# Estimates from a network trained on simulations

ML-r2SCAN predicts that Ba5 Er8 Ni4 O21 (space group I4/m, no. 87) has a ΔE to next CB of 0.2 eV.

ML-r2SCAN predicts that Bi1 Cl3 K1 N1 O3 (space group P21/c, no. 14) has a ΔE to next CB of 0.0 eV.

ML-r2SCAN gives Cl2 F2 Rb1 Sc1 (space group I222, no. 23) a ΔE to next CB of 0.1 eV.

ML-r2SCAN gives Cu1 Hf2 S4 (space group R3, no. 146) a ΔE to next CB of 0.4 eV.

ML-r2SCAN+rVV10 predicts that Cr3 F12 O16 Os2 Sn3 (space group P-1, no. 2) has a ΔE to next CB of 0.1 eV.

ML-r2SCAN gives Si3P2N2 (space group R-3m) a ΔE to next CB of 0.3 eV.

ML-r2SCAN+rVV10 gives Br2 K1 S1 (space group C2, no. 5) a ΔE to next CB of 0.8 eV.

ML-r2SCAN+rVV10 predicts that N22H42Al2 (space group P-1) has a ΔE to next CB of 1.1 eV.

ML-r2SCAN predicts that O6 Ra1 Ta2 (space group P21/c, no. 14) has a ΔE to next CB of 0.0 eV.

ML-r2SCAN+rVV10 gives C18H6F18N2 (space group P-1, no. 2) a ΔE to next CB of 0.6 eV.

ML-r2SCAN predicts that Cu2InAlSe2S2 (space group C2) has a ΔE to next CB of 1.5 eV.

ML-r2SCAN gives Ba1 Np1 O8 P2 (space group F222, no. 22) a ΔE to next CB of 0.0 eV.